Calculated results with some random noise added

| crystal | space group | case | theory | remark | result |
|---|---|---|---|---|---|
| CuAu-I ordered In0.5Ga0.5As | P-4m2 | v_In-Be_Ga complex, chemically ordered alloy | approximate HSE06 | Be_Ga–v_In can rearrange into a lower defect; v_In can rearrange into a lower defect | pairing energy (Fermi energy at the conduction band edge, isolated defects minus complex) -0.22 eV |
| molybdenite (MoS2) | P6_3/mmc | Ta_Mo-F_S complex | approximate HSE06 | - | pairing energy ((F_S–Ta_Mo)⁰ formed from F_S⁺¹ + Ta_Mo⁻¹, isolated defects minus complex) 0.61 eV |